Surrogate-model predictions

Q: What does ML-r²SCAN+rVV10 give for fcc Co(100)/CaCu5-type YCo5(0001)?
A: The W_sep is 4.21 J m-2.

Task: estimate the ML-r²SCAN+rVV10 result for fcc Rh(110)/hexagonal SrAgP(10-10) (remark: this method failed a lab check: work of separation).
Answer: W_sep 2.23 J m-2

Task: estimate the ML-r²SCAN+rVV10 result for hexagonal YCu5(11-21)/hexagonal ScB2(0001).
Answer: W_sep 4.56 J m-2

Q: What does ML-r²SCAN+rVV10 give for Chevrel-phase Mo3Te4(10-11)/tetragonal NbP(001)?
A: The W_sep is 2.24 J m-2.

Task: estimate the ML-r²SCAN+rVV10 result for body-centered tetragonal In(001)/α-ZnAl2S4(100) (remark: this method failed a lab check: work of separation).
Answer: W_sep 0.34 J m-2

Task: estimate the ML-r²SCAN+rVV10 result for cubic PbS(100)/cubic MgSe(100).
Answer: W_sep 0.4 J m-2

Q: What does ML-r²SCAN+rVV10 give for tetragonal Mn2Au(001)/cubic SrS(100) (remark: this method failed a lab check: work of separation)?
A: The W_sep is 0.92 J m-2.

Q: What does ML-r²SCAN+rVV10 give for CrB-type TaB(010)/α-W(100)?
A: The W_sep is 8.7 J m-2.